amorphous Sr51Zr49 oxide / ML-r²SCAN with HSE06's shift (remark: a learned potential made the glass; this method failed a lab check) / estimated Tauc gap: 5.19 eV
melt-quenched amorphous Ge₀.₅₄Se₀.₄Te₀.₀₆ / ML-r²SCAN with HSE06's shift (remark: a learned potential made the glass; this method failed a lab check) / estimated Tauc gap: 0.62 eV
melt-quenched amorphous Sb₀.₄₂Se₀.₂₇Ge₀.₂₂Te₀.₀₉ / ML-r²SCAN with HSE06's shift (remark: a learned potential made the glass; this method failed a lab check) / estimated Tauc gap: 0.42 eV
amorphous As11In2Se87 / ML-r²SCAN with HSE06's shift (remark: a learned potential made the glass; this method failed a lab check) / estimated Tauc gap: 1.44 eV
amorphous Ge30Ga25Te32Se13 / ML-r²SCAN with HSE06's shift (remark: a learned potential made the glass; this method failed a lab check) / estimated Tauc gap: 0.76 eV
melt-quenched amorphous Si₀.₆₅Mg₀.₂₁Ti₀.₁₄O₁.₇₉ / ML-r²SCAN with HSE06's shift (remark: a learned potential made the glass; this method failed a lab check) / estimated Tauc gap: 4.59 eV
melt-quenched amorphous Ta₀.₆₁Zn₀.₃₉O₁.₉₂ / ML-r²SCAN with HSE06's shift (remark: a learned potential made the glass; this method failed a lab check) / estimated Tauc gap: 4.70 eV
melt-quenched amorphous Al₀.₅₅Nb₀.₃₃Hf₀.₁₂O₁.₈₉ / ML-r²SCAN with HSE06's shift (remark: a learned potential made the glass; this method failed a lab check) / estimated Tauc gap: 4.40 eV
melt-quenched amorphous Ti₀.₅₉Bi₀.₁₆Ta₀.₁₃Al₀.₁₂O₁.₉₃ / ML-r²SCAN with HSE06's shift (remark: a learned potential made the glass; this method failed a lab check) / estimated Tauc gap: 3.94 eV
amorphous Sn–Ge–Te–Se (10 at.% Sn, 34 at.% Ge, 42 at.% Te and 14 at.% Se) / ML-r²SCAN with HSE06's shift (remark: a learned potential made the glass; this method failed a lab check) / estimated Tauc gap: 0.44 eV
melt-quenched amorphous Si₀.₆₅P₀.₂₇Sr₀.₀₈O₂.₀₆ / ML-r²SCAN with HSE06's shift (remark: a learned potential made the glass; this method failed a lab check) / estimated Tauc gap: 7.38 eV
melt-quenched amorphous Te₀.₈₄S₀.₀₉Ga₀.₀₇ / ML-r²SCAN with HSE06's shift (remark: a learned potential made the glass; this method failed a lab check) / estimated Tauc gap: 0.53 eV
amorphous Ti39Te25Si24Ge12 oxide / ML-r²SCAN with HSE06's shift (remark: a learned potential made the glass; this method failed a lab check) / estimated Tauc gap: 3.99 eV
melt-quenched amorphous S₀.₆₃Sb₀.₁₉Hf₀.₁₂Ag₀.₀₆ / ML-r²SCAN with HSE06's shift (remark: a learned potential made the glass; this method failed a lab check) / estimated Tauc gap: 1.97 eV
amorphous Ni52Bi26Ti22 oxide / ML-r²SCAN with HSE06's shift (remark: a learned potential made the glass; this method failed a lab check) / estimated Tauc gap: 3.58 eV
amorphous Al40Ca31Si16P13 oxide / ML-r²SCAN with HSE06's shift (remark: a learned potential made the glass; this method failed a lab check) / estimated Tauc gap: 6.28 eV